{"compound": "glassy Te-Ge-Sb (25 at.% Ge and 19 at.% Sb, balance Te)", "method": "ML-r2SCAN+D3", "remark": "a learned potential made the glass", "formation energy [eV atom⁻¹]": 0.0}